# Properties predicted by machine learning for possibly hypothetical materials (not calculations)

| Crystal | Space group | System | Method | Result |
|---|---|---|---|---|
| ZnTe | P63mc | neutral Zn vacancy, Zn-rich | ML-r2SCAN meta-GGA | E_form 2.47 eV |
| Y₅CsTe₈ | C2/m, monoclinic | - | ML-r²SCAN+rVV10 | electron effective mass m* 0.57 m_0 |